La2Sc2O5I2 (I4/mmm), at 300 K by ML-r2SCAN+rVV10 → isotopically pure lattice thermal conductivity 5.2 W/(m K)
TbSbO4 (P2/c), at T = 300 K by ML-DFT-r2SCAN → isotopically pure lattice thermal conductivity 7.1 W/(m K)
Co4Ni2P2O13 (C2/c), at T = 300 K by ML-DFT-r2SCAN → isotopically pure lattice thermal conductivity 9.9 W/(m K)
BaSiAs2RhS7 (Pm), at T = 300 K by ML-r2SCAN+rVV10 → isotopically pure lattice thermal conductivity 1.04 W/(m K)